Surrogate-model predictions

{"formula": "ScGe2(021) on Al(111)", "xc": "ML-estimated r2SCAN+rVV10", "work of separation [J/m²]": 1.83}
{"formula": "RuAl(100) on Cu3Al(021)", "xc": "ML-estimated r2SCAN+rVV10", "work of separation [J/m²]": 4.22}
{"formula": "CoSn(10-10) on CrB(010)", "xc": "ML-estimated r2SCAN+rVV10", "work of separation [J/m²]": 3.55}
{"formula": "Pbcn W2C(111) on I4/mmm Sr2TiO4(001)", "xc": "ML-estimated r2SCAN+rVV10", "remark": "this method failed a lab check: work of separation", "work of separation [J/m²]": 1.48}
{"formula": "P4/nmm SnO(001) on P4/nmm SrTiN2(001)", "xc": "ML-estimated r2SCAN+rVV10", "work of separation [J/m²]": 0.52}
{"formula": "Fm-3m Co(110) on P63/mmc Ti3SiC2(0001)", "xc": "ML-estimated r2SCAN+rVV10", "work of separation [J/m²]": 5.32}
{"formula": "SrMg(111) on TaN(10-11) [P-6m2]", "xc": "ML-estimated r2SCAN+rVV10", "work of separation [J/m²]": 2.17}
{"formula": "MoP(10-10) on Sb2Te(0001)", "xc": "ML-estimated r2SCAN+rVV10", "work of separation [J/m²]": 0.73}
{"formula": "AlGaN2(010) [wurtzite (10-10)] on Ca2Sn(001)", "xc": "ML-estimated r2SCAN+rVV10", "work of separation [J/m²]": 1.69}
{"formula": "hexagonal Co(10-10) on Ca3BiN(100)", "xc": "ML-estimated r2SCAN+rVV10", "remark": "this method failed a lab check: work of separation", "work of separation [J/m²]": 1.81}
{"formula": "Y(0001) on HfGeO4(112) (scheelite structure)", "xc": "ML-estimated r2SCAN+rVV10", "remark": "this method failed a lab check: a work of adhesion's change between two substrates", "work of separation [J/m²]": 3.31}
{"formula": "PaIr3(111) on YNi2(111)", "xc": "ML-estimated r2SCAN+rVV10", "work of separation [J/m²]": 3.82}
{"formula": "Im-3m W(100) on R-3m NaHoS2(10-14)", "xc": "ML-estimated r2SCAN+rVV10", "remark": "this method failed a lab check: work of separation", "work of separation [J/m²]": 1.76}
{"formula": "ThRh3(111) on Al(110)", "xc": "ML-estimated r2SCAN+rVV10", "work of separation [J/m²]": 3.63}
{"formula": "TiB(001) on Mo3Al2C(100)", "xc": "ML-estimated r2SCAN+rVV10", "work of separation [J/m²]": 5.09}
{"formula": "IrO2(110) on CoSi(110)", "xc": "ML-estimated r2SCAN+rVV10", "work of separation [J/m²]": 2.96}